## cubic SnF3 (100) covered by orthorhombic barium metasilicate (001)
ML-r2SCAN+rVV10 results
d_min (film–substrate): 2.08 Å

## orthorhombic antimony trisulfide (101) covered by cubic magnesium selenide (100)
ML-r2SCAN+rVV10 results
d_min (film–substrate): 2.63 Å

## orthorhombic Sr2PdO3 (001) covered by pyroxene-type BiGaO3 (100)
ML-r2SCAN+rVV10 results
d_min (film–substrate): 2.25 Å

## rhombohedral KSmS2 (10-14) covered by cubic strontium sulfide (100)
ML-r2SCAN+rVV10 results
d_min (film–substrate): 2.95 Å

## monoclinic lanthanum tantalate (100) covered by cubic barium selenide (100)
ML-r2SCAN+rVV10 results
d_min (film–substrate): 2.69 Å

## cubic lead selenide (100) covered by tetragonal tantalum dioxide (101)
ML-r2SCAN+rVV10 results
d_min (film–substrate): 2.58 Å

## scheelite-type hafnium germanate (001) covered by cubic lanthanum nitride (100)
ML-r2SCAN+rVV10 results
d_min (film–substrate): 2.16 Å

## bcc lithium (110) covered by hexagonal ruthenium (0001)
ML-r2SCAN+rVV10 results
d_min (film–substrate): 2.53 Å

## cubic lithium bromide (110) covered by orthorhombic SRO (101), lattice match 2
ML-r2SCAN+rVV10 results
d_min (film–substrate): 1.89 Å

## B2 ErMg (111) covered by fcc rhodium (111)
ML-r2SCAN+rVV10 results
d_min (film–substrate): 2.56 Å

## hexagonal tungsten diselenide (0001) covered by orthorhombic calcium titanate (010)
ML-r2SCAN+rVV10 results
d_min (film–substrate): 3.01 Å

## P63/mmc Li3P(0001) on F-43m InSb(100)
ML-r2SCAN+rVV10 results
d_min (film–substrate): 2.61 Å